Estimated by a model fitted to DFT

monoclinic ZrO2 (P21/c), Ba_Zr-Si_Zr pair / estimated HSE06 / binding energy, neutral complex from neutral partners: 1.8 eV